# Neural-network predictions (not calculations)

ML-DFT-r2SCAN predicts that tetragonal Au7Cu4Ge [No. 123] has an optical absorption per unit volume of a small spherical particle in water between 700 and 1350 nm of 2.20 μm²/μm³.

ML-DFT-r2SCAN gives monoclinic Rh3Ta3Ba5O2 [No. 12] an optical absorption per unit volume of a small spherical particle in water between 700 and 1350 nm of 6.97 μm²/μm³.

ML-DFT-r2SCAN gives SrCu2Zn [Pmmn] an optical absorption per unit volume of a small spherical particle in water between 700 and 1350 nm of 3.99 μm²/μm³.

ML-DFT-r2SCAN predicts that tetragonal PtV2Sc [No. 131] has an optical absorption per unit volume of a small spherical particle in water between 700 and 1350 nm of 3.35 μm²/μm³.

ML-DFT-r2SCAN predicts that Ba3In2Ga9 [Immm] has an optical absorption per unit volume of a small spherical particle in water between 700 and 1350 nm of 4.34 μm²/μm³.

ML-DFT-r2SCAN gives tetragonal Ir3RhLa2Si4 [No. 115] an optical absorption per unit volume of a small spherical particle in water between 700 and 1350 nm of 5.93 μm²/μm³.

ML-DFT-r2SCAN predicts that rhombohedral Ag2Ca3Sr3 [No. 160] has an optical absorption per unit volume of a small spherical particle in water between 700 and 1350 nm of 5.65 μm²/μm³.

ML-DFT-r2SCAN predicts that hexagonal CuNi4As5 [No. 189] has an optical absorption per unit volume of a small spherical particle in water between 700 and 1350 nm of 4.03 μm²/μm³.

ML-DFT-r2SCAN gives Pd7Ga3 [C2/m] an optical absorption per unit volume of a small spherical particle in water between 700 and 1350 nm of 4.17 μm²/μm³.

ML-DFT-r2SCAN predicts that orthorhombic CuPdVP2 [No. 25] has an optical absorption per unit volume of a small spherical particle in water between 700 and 1350 nm of 5.08 μm²/μm³.

ML-r²SCAN+rVV10 gives monoclinic RhNiTe4 [No. 10] an optical absorption per unit volume of a small spherical particle in water between 700 and 1350 nm of 4.53 μm²/μm³.

ML-DFT-r2SCAN gives AgSb3Pt4 [P4/mmm] an optical absorption per unit volume of a small spherical particle in water between 700 and 1350 nm of 4.03 μm²/μm³.

ML-DFT-r2SCAN gives LaCu2GeP [P4/nmm] an optical absorption per unit volume of a small spherical particle in water between 700 and 1350 nm of 6.19 μm²/μm³.

ML-DFT-r2SCAN predicts that Mo2CoNi [I4/mmm] has an optical absorption per unit volume of a small spherical particle in water between 700 and 1350 nm of 2.97 μm²/μm³.

ML-DFT-r2SCAN predicts that orthorhombic Rh2Pt14RuCu3Ga9 [No. 42] has an optical absorption per unit volume of a small spherical particle in water between 700 and 1350 nm of 4.27 μm²/μm³.

ML-DFT-r2SCAN predicts that tetragonal Sn3Al4Sr2Ge [No. 115] has an optical absorption per unit volume of a small spherical particle in water between 700 and 1350 nm of 5.40 μm²/μm³.

ML-DFT-r2SCAN gives RuRhGa2 [Fm-3m] an optical absorption per unit volume of a small spherical particle in water between 700 and 1350 nm of 10.8 μm²/μm³.

ML-DFT-r2SCAN gives MgHfCoPt [F-43m] an optical absorption per unit volume of a small spherical particle in water between 700 and 1350 nm of 6.54 μm²/μm³.

ML-DFT-r2SCAN predicts that Ba2Ni2Mg [C2/c] has an optical absorption per unit volume of a small spherical particle in water between 700 and 1350 nm of 6.09 μm²/μm³.

ML-DFT-r2SCAN gives tetragonal Zn5Pt2 [No. 127] an optical absorption per unit volume of a small spherical particle in water between 700 and 1350 nm of 3.24 μm²/μm³.

ML-r²SCAN+rVV10 predicts that rhombohedral IrAg3Cl8 [No. 166] has an optical absorption per unit volume of a small spherical particle in water between 700 and 1350 nm of 10.0 μm²/μm³.

ML-DFT-r2SCAN predicts that CaScGa2 [Amm2] has an optical absorption per unit volume of a small spherical particle in water between 700 and 1350 nm of 6.01 μm²/μm³.

ML-DFT-r2SCAN predicts that orthorhombic FeRhCoTi [No. 47] has an optical absorption per unit volume of a small spherical particle in water between 700 and 1350 nm of 3.95 μm²/μm³.

ML-DFT-r2SCAN predicts that hexagonal Ga2Cu3Sr [No. 191] has an optical absorption per unit volume of a small spherical particle in water between 700 and 1350 nm of 4.89 μm²/μm³.

ML-DFT-r2SCAN predicts that Sc21TaPd7Se11 [Cmcm] has an optical absorption per unit volume of a small spherical particle in water between 700 and 1350 nm of 8.55 μm²/μm³.

ML-DFT-r2SCAN gives monoclinic PtTi2Rh [No. 12] an optical absorption per unit volume of a small spherical particle in water between 700 and 1350 nm of 4.19 μm²/μm³.

ML-DFT-r2SCAN gives tetragonal ScBAg2 [No. 139] an optical absorption per unit volume of a small spherical particle in water between 700 and 1350 nm of 5.67 μm²/μm³.

ML-DFT-r2SCAN gives rhombohedral In7Pt2Ba3 [No. 166] an optical absorption per unit volume of a small spherical particle in water between 700 and 1350 nm of 4.98 μm²/μm³.

ML-DFT-r2SCAN predicts that tetragonal In4NiSrSi2 [No. 123] has an optical absorption per unit volume of a small spherical particle in water between 700 and 1350 nm of 4.55 μm²/μm³.

ML-r²SCAN+rVV10 predicts that SrScNb2GeO3 [I4/mmm] has an optical absorption per unit volume of a small spherical particle in water between 700 and 1350 nm of 6.90 μm²/μm³.

ML-DFT-r2SCAN predicts that Ti6NiGa2 [P-62m] has an optical absorption per unit volume of a small spherical particle in water between 700 and 1350 nm of 4.48 μm²/μm³.

ML-DFT-r2SCAN predicts that rhombohedral Ru4MgCa2Ba [No. 166] has an optical absorption per unit volume of a small spherical particle in water between 700 and 1350 nm of 4.97 μm²/μm³.